Properties predicted by machine learning for known or invented materials (not calculations):

ML-HSE06 + spin-orbit coupling gives In0.4375Ga0.5625As/Al0.25Ga0.75As0.375P0.625 on GaAs0.9375Sb0.0625(001) (remark: this method failed a lab check) a ΔEv (In0.4375Ga0.5625As relative to Al0.25Ga0.75As0.375P0.625) of 0.4 eV.

ML-HSE06 + spin-orbit coupling gives Hg0.125Mg0.875Te/CdTe on CdS0.1875Te0.8125(001) (remark: this method failed a lab check) a ΔEv (Hg0.125Mg0.875Te relative to CdTe) of -0.5 eV.

ML-HSE06 + spin-orbit coupling gives Al0.25Ga0.75P0.1875Sb0.8125/ZnTe on GaSb(001) (remark: this method failed a lab check) a ΔEv (Al0.25Ga0.75P0.1875Sb0.8125 relative to ZnTe) of 0.6 eV.

ML-HSE06 + spin-orbit coupling predicts that In0.3125Al0.4375Ga0.25As0.1875P0.8125/Zn0.8125Mg0.1875S0.125Se0.875 on AlAs0.25Sb0.75(110) (remark: this method failed a lab check) has a ΔEv (In0.3125Al0.4375Ga0.25As0.1875P0.8125 relative to Zn0.8125Mg0.1875S0.125Se0.875) of 0.6 eV.